Rough figures, taken from calculations and perturbed at random

## monoclinic HfO2 [P21/c], barium–tantalum defect pair (Ba_Hf–Ta_Hf)
approximate HSE06 results
double acceptor level (-1/-2) above E_v: 4.86 eV